Within ML-DFT-r2SCAN, the (001) surface of La1 N3 Sr1 Ti1 (P4/nmm, #129) is found to have an ionisation energy of 2.43 eV. Within ML-DFT-r2SCAN, the (311) surface of Ca1 O8 P2 Sn1 (C2/c, #15) is found to have an ionisation energy of 7.75 eV. The (102) surface of Be1 Te2 Zn1 (I-42d, #122) was studied in ML-DFT-r2SCAN, where its ionisation energy equals 5.52 eV. Within ML-DFT-r2SCAN, the (100) surface of Cu1 Rb1 Te3 Ti1 (P2_1/m, #11) is found to have an ionisation energy of 2.17 eV. The (112) surface of Al5P3S3 (Pmm2) was studied in ML-DFT-r2SCAN, where its ionisation energy equals 6.15 eV. Within ML-r2SCAN+D4, the (100) surface of Fe1 I2 Te2 (C2/m, #12) is found to have an ionisation energy of 5.32 eV. Within ML-DFT-r2SCAN, the (010) surface of Ag1 Cd1 Na1 S4 Zn1 (Pc, #7) is found to have an ionisation energy of 5.22 eV. Within ML-r2SCAN+rVV10, the (001) surface of Mn7 P2 S7 Se10 (P2_1/c, #14) is found to have an ionisation energy of 5.51 eV. Within ML-DFT-r2SCAN, the (130) surface of Au1 Cs1 O14 Pt4 Sr6 (Cmcm, #63) is found to have an ionisation energy of 3.20 eV. Within ML-r2SCAN+rVV10, the (0001) surface of rhombohedral PrOF (remark: 4f levels left out) is found to have an ionisation energy of 6.23 eV. Within ML-DFT-r2SCAN, the (021) surface of Ca14 Ge5 P14 (Cmc2_1, #36) is found to have an ionisation energy of 3.48 eV. The (010) surface of Al1 As1 Cs2 Li1 P1 (Pbam, #55) was studied in ML-r2SCAN+rVV10, where its ionisation energy equals 1.33 eV.